Approximate values from a learned model for possibly hypothetical materials:

ML-r²SCAN+D3 gives non-crystalline Se0.55Si0.23Ge0.12Ga0.1 (remark: a learned potential made the glass) an energy of formation per atom of -0.3 eV per atom.

ML-DD-RSH-CAM gives N on O's site in MnHf7O16 (P1) (remark: further charges may be stable) a (0/-1) acceptor level above the valence band of 2.8 eV.

ML-DFT-r2SCAN gives Al4V4CrRuPt2 (I4/mmm, no. 139) a G-modulus of 100 GPa.

ML-r²SCAN+rVV10 with HSE06 band edges gives a Ca antisite on the Hg site in CaHg3Se4 (P-43m, no. 215) (in the growth limit that most favours this defect) (remark: further charges may be stable) a formation energy with the Fermi level at midgap of 0.4 eV.